# Output of a DFT surrogate (not simulated directly)

Na2Au2As2S6 (C2); ML-HSE06; estimated band gap 2.15 eV
Cu2CrTe3 (C2/m); ML-HSE06; estimated band gap 0.00 eV
Y6Cr3In9Bi2O13 (#12); ML-HSE06; estimated band gap 0.00 eV
HfNb2Al2VO14 (Aea2); ML-HSE06; estimated band gap 2.47 eV